Surrogate-model predictions for possibly hypothetical materials (not first-principles results):

Crystal, Symmetry, Theory, Remark, Result
monolayer phosphorene on RhTe2, -, ML-r2SCAN+rVV10, -, unrelaxed work of adhesion 0.34 J/m2
PbHf0.25Sn0.75O3/CaZr0.5Ti0.5O3 on BaSn0.5Ge0.5O3(001), -, an ML model of a dielectric-dependent hybrid + SOC, this method failed a lab check, CBO (CaZr0.5Ti0.5O3 relative to PbHf0.25Sn0.75O3) 0.50 eV
film of orthorhombic Sr2Sn(100) on monoclinic HfS3(001), -, ML-r2SCAN+rVV10 with HSE06 band edges, -, VBO (Sr2Sn relative to HfS3) 1.57 eV
(11-21) Sn2Cu2Dy3La3S14 surface, P3, ML-r2SCAN+rVV10, -, E_surf 0.84 J/m2